Surrogate-model predictions

ML-HSE06 predicts that a complex of Hf-site Mg and interstitial O in monoclinic HfO2 has a binding energy (positive if they attract) (Mg_Hf(-2) + O_i(-2) → Mg_Hf–O_i(-4)) of -0.52 eV. ML-predicted HSE06 predicts that a complex of Ga-site In and Ga-site La in hexagonal GaN has a binding energy (positive if they attract) (In_Ga(0) + La_Ga(+1) → In_Ga–La_Ga(+1)) of -0.01 eV. ML-HSE06 gives O on Al's site next to Y on Al's site in α-Al2O3 (space group R-3c) a binding energy (positive if they attract) (O_Al(0) + Y_Al(0) → O_Al–Y_Al(0)) of 1.02 eV. surrogate HSE06 gives a complex of Si-site Mg and an interstitial Cl atom in 4H-SiC (space group P6_3mc, #186) a binding energy (positive if they attract) (between neutral defects) of 4.06 eV.